# Values estimated by a neural network for known or invented materials (not simulated directly)

| Formula | Symmetry | Method | Phonon-limited resistivity at 300 K [μΩ cm] |
|---|---|---|---|
| orthorhombic Nb₃KO | Cmcm | ML-DFT-PBEsol | 40.0 |
| tetragonal Zr₃Ni | P4/mmm | ML-DFT-PBEsol | 49 |
| orthorhombic ScNiP | Pnma | ML-DFT-r2SCAN | 57 |
| Nb5AlGaCo | P-3 | ML-DFT-r2SCAN | 98 |
| orthorhombic Cu₂GaAl | Pmmm | ML-DFT-PBEsol | 7.2 |
| cubic Ca₄In₃RhN₂ | Fm3̄m | ML-DFT-r2SCAN | 44.6 |
| cubic CoRhZnSn | F4̄3m | ML-PBEsol + SOC | 12.3 |
| tetragonal Sr₃Th₂Ge₉As₆ | P4̄m2 | ML-DFT-r2SCAN | 44.3 |
| Ag6YSn | Amm2 | ML-DFT-r2SCAN | 18.4 |
| orthorhombic Rh₂GaB₂ | Pmna | ML-PBEsol + SOC | 42.0 |
| Ca7Be3Al21V | Amm2 | ML-DFT-r2SCAN | 42.0 |
| BaCu3Zn | P21/m | ML-DFT-r2SCAN | 32.3 |
| monoclinic Zr₁₂Be₅CoNi₃Rh₃ | C2 | ML-DFT-r2SCAN | 133 |
| tetragonal Zr₅P₄ | I4/m | ML-DFT-PBEsol | 57 |
| hexagonal YHf₃N₃ | P6/mmm | ML-DFT-r2SCAN | 42.2 |
| orthorhombic Pt₄ZnSi₃ | Pmn2₁ | ML-DFT-r2SCAN | 36.7 |